# Estimates from a network trained on simulations for known or invented materials

With ML-r2SCANh, we obtain for AcCoN3 in C2/m (remark: without LO-TO splitting) a highest Γ-point phonon frequency of 1966 1/cm.

With ML-r2SCAN, we obtain for HfMgTi3P2O14 in P21/m a heat of formation of -3.08 eV per atom.

Calculations on Ca1 O6 Ta2 in Pbcn, orthorhombic with ML-r2SCAN yield an orientation-averaged linear expansion coefficient α(300 K) of 6.6 ppm/K.

Calculations on As1 Sb2 Sc6 in P6̄2m, hexagonal with ML-r2SCAN yield a heat of formation of -0.95 eV per atom.